Task: estimate the ML-r2SCAN result for non-crystalline Ge₁₃As₂₆Te₆₁ (remark: a learned potential made the glass).
Answer: static dielectric constant 23.5

Task: estimate the ML-r2SCAN result for non-crystalline 58SrO·22ZrO₂·20TiO₂ (remark: a learned potential made the glass).
Answer: static dielectric constant 15.6

Task: estimate the ML-r2SCAN result for non-crystalline Al₀.₅₆Si₀.₄₄O₀.₉₇N₀.₅ (remark: a learned potential made the glass).
Answer: static dielectric constant 7.9

Task: estimate the ML-r2SCAN result for non-crystalline MgO₀.₈₈₅N₀.₀₇₇ (remark: a learned potential made the glass).
Answer: static dielectric constant 10.1

Task: estimate the ML-r2SCAN result for amorphous Hf51Si23Te26 (remark: a learned potential made the glass).
Answer: static dielectric constant 18.1

Q: What does ML-r2SCAN give for amorphous Ti45Ge45Nb10 oxide (remark: a learned potential made the glass)?
A: The static dielectric constant is 13.7.

Q: What does ML-r2SCAN give for non-crystalline B₁₃C₁₀N₂₃H₅₄ (at.%, ρ = 1.810 g/cm³) (remark: a learned potential made the glass)?
A: The static dielectric constant is 4.63.

Q: What does ML-r2SCAN give for non-crystalline 61.3BaO·31.2ZrO₂·7.5Ta₂O₅ (remark: a learned potential made the glass)?
A: The static dielectric constant is 16.3.